Compound  Case  Theory  Remark  Trap level E_t − E_v (0/+) [eV]
monoclinic barium magnesium disilicate  C dopant on an O site  ML-HSE06  further charges may be stable  2.45